Machine-learning estimates, not calculations

MgB2(10-10) covered by Pd4Se(100) / ML-r²SCAN+rVV10 / work of separation 4.35 J m⁻²
Fm-3m TaC(100) on I4/mcm CoSn2(101) / ML-r²SCAN+rVV10 / work of separation 1.38 J m⁻²
SbI3(0001) covered by PtCoO2(0001) / ML-r²SCAN+rVV10 (remark: this method failed a lab check: work of separation) / work of separation 1.77 J m⁻²
BaMg2P2(0001) covered by KPrO2(10-14) / ML-r²SCAN+rVV10 / work of separation 0.85 J m⁻²
Cu3NbSe4(100) covered by PrOI(001) / ML-r²SCAN+rVV10 / work of separation 0.44 J m⁻²
Sn(101) covered by V3Ge(100) / ML-r²SCAN+rVV10 / work of separation 2.67 J m⁻²
Cmcm TiSi2(010) on Pnma Sr2Si(100) / ML-r²SCAN+rVV10 (remark: this method failed a lab check: work of separation) / work of separation 1.55 J m⁻²
As2O5(100) covered by NbRh3(100) / ML-r²SCAN+rVV10 (remark: this method failed a lab check: work of separation) / work of separation 3.1 J m⁻²
Nb3B2(110) covered by TaMoN(001) / ML-r²SCAN+rVV10 / work of separation 3.18 J m⁻²
Pnma Pd3B(001) on Fm-3m Al(100) / ML-r²SCAN+rVV10 / work of separation 3.32 J m⁻²
Pb(001) on a ZnTiO3(10−14) (ilmenite type) substrate / ML-r²SCAN+rVV10 (remark: this method failed a lab check: a work of adhesion's change between two substrates) / work of separation 0.49 J m⁻²
Ia-3 Sc2O3(110) on Pnma BaCO3(001) / ML-r²SCAN+rVV10 / work of separation 0.8 J m⁻²